Task: estimate the ML-DFT (r2SCAN) result for the W₃Si–a-ZrO₂ interface, with 2 interfacial O atoms per nm² (remark: a learned potential made the glass; this method failed a lab check).
Answer: effective gate work function φm,eff 4.2 eV

Task: estimate the ML-DFT (r2SCAN) result for Mn in the Ir matrix (T = 500 K).
Answer: ΔG_seg at grain boundaries -0.2 eV

Q: What does ML-HSE06 on a learned potential's paths give for V(Se) migration in magnesium selenide (Fm3̄m, cubic) (ion charge: -2, path: the easiest)?
A: The E_mig is 1.5 eV.

Q: What does ML-DFT (r2SCAN) give for the Hf-Ti-Nb compound HfTi₂Nb (P4/mmm, tetragonal)?
A: The plasma energy ħω_p is 3.8 eV.